Compound & Symmetry & Functional & Remark & Result \\
\hline
Ga$_2$AgNaTe$_4$ & I$\bar{4}$2m & ML-r²SCAN and r²SCAN+rVV10 & - & high-frequency dielectric constant ε$_∞$ 9 \\
HoBi2Se4Br & P4/mmm & ML-DFT (r2SCAN) & - & static ε$_r$ 41 \\
amorphous Hf$_{0.77}$Zr$_{0.11}$Y$_{0.09}$Ti$_{0.03}$O$_{1.955}$ & - & ML-r²SCAN+rVV10 & a learned potential made the glass & Young's modulus (Y) 145 GPa \\
In$_{0.3125}$Al$_{0.6875}$As$_{0.3125}$P$_{0.6875}$/In$_x$Al$_{1-x}$P (x = 0.375) interface, (001) orientation, at the in-plane lattice constant of GaAs & - & ML-HSE06+SOC & this method failed a lab check & conduction-band edge of In$_{0.375}$Al$_{0.625}$P above that of In$_{0.3125}$Al$_{0.6875}$As$_{0.3125}$P$_{0.6875}$ -0.1 eV \\